Machine-learning estimates, not calculations

Formula, Method, Remark, Work of interfacial separation [J/m^2]
Fddd TiSi2(001) on P4/nmm PrOI(001), ML-predicted r2SCAN+rVV10, this method failed a lab check: work of separation, 0.33
hexagonal BaAg5(11-21) deposited on cubic MgS(100), ML-predicted r2SCAN+rVV10, this method failed a lab check: work of separation, 0.62
face-centered cubic Au(110) deposited on cubic AlP(110), ML-predicted r2SCAN+rVV10, this method failed a lab check: work of separation, 1.61
P42/mnm RuO2(101) on I4/mmm KAgO(110), ML-predicted r2SCAN+rVV10, this method failed a lab check: work of separation, 0.88